Estimates, from a fitted model

For each compound: ML-estimated fundamental gap [electron volts]; ML-estimated thermal conductivity [W/(m K)]; ML-estimated hardness [GPa]; ML-estimated Debye θ [K]
Sc3Mn2Ag3S8 1.90 1.17 2.2 271
TiCrTlS₄ 0.64 0.89 2.0 243
Y₄Tl₂O₉ 3.09 4.06 6.9 376
Ag5As(S2Cl)2 2.08 0.225 0.9 164
CsYTe2.82W0.18O8 3.44 1.08 3.3 244
Cs₂Zr₀.₂₅Hf₀.₇₅Cl₆ 5.07 0.64 0.9 148
Rb3Na(WO4)2 5.57 1.20 2.0 230
BeTl2SnS4 1.99 0.77 1.3 184
Ga₂GePbS₆ 2.50 0.98 2.8 235
Pb0.4Ca0.3Mg0.09Sr0.21MoS4 1.69 1.19 1.9 221
RbGdCdSe₃ 2.71 1.00 1.4 173
Er3TiGaS8 1.55 0.98 4.6 303
Cl₃Hg₃I₄Rb 2.83 0.273 0.45 99.6
Mg₀.₇Pb₀.₃S 2.40 1.34 2.4 317
Sr₂Ni₀.₇₅Zn₀.₂₅TeO₆ 3.85 2.45 7.2 396
Y(AgS)₃ 1.80 0.56 1.3 216